LaRh2Si [P63/mmc]
functional: ML-r2SCAN
resistivity at 300 K: 32.4 μΩ cm

TaCo2W [P-1]
functional: ML-r2SCAN
resistivity at 300 K: 52 μΩ cm

tetragonal CaMo2Si2C [No. 123]
functional: ML-r2SCAN
resistivity at 300 K: 47 μΩ cm

hexagonal Ba5Ca4Mg6 [No. 191]
functional: ML-r2SCAN
resistivity at 300 K: 102 μΩ cm

rhombohedral Y12Cu5IrPd6 [No. 148]
functional: ML-r2SCAN
resistivity at 300 K: 55 μΩ cm

CaTiGe3 [P63/mmc]
functional: ML-r2SCAN
resistivity at 300 K: 57 μΩ cm

VFe6Al5 [P-62m]
functional: ML-r2SCAN
resistivity at 300 K: 62 μΩ cm

Rb3Na6Ag2O [P63/mmc]
functional: ML-r2SCAN
resistivity at 300 K: 23.3 μΩ cm

Sc2Cr4Ge3Mo3C6 [P1]
functional: ML-PBEsol
resistivity at 300 K: 131 μΩ cm

tetragonal Hf4GaSiC2 [No. 76]
functional: ML-r2SCAN
resistivity at 300 K: 33.0 μΩ cm

rhombohedral SrC3 [No. 166]
functional: ML-PBEsol
resistivity at 300 K: 17.9 μΩ cm

rhombohedral Hf8VC3N4 [No. 160]
functional: ML-r2SCAN
resistivity at 300 K: 47 μΩ cm

trigonal HfZr7Si12Ge4 [No. 156]
functional: ML-r2SCAN
resistivity at 300 K: 21.2 μΩ cm

trigonal BiScS2 [No. 156]
functional: ML-r2SCAN
resistivity at 300 K: 30.1 μΩ cm

TbMg3Co9Si2Ni2 [I4/mmm]
functional: ML-r2SCAN
resistivity at 300 K: 30.5 μΩ cm

CaCrZr2N4 [Cmcm]
functional: ML-r2SCAN
resistivity at 300 K: 101 μΩ cm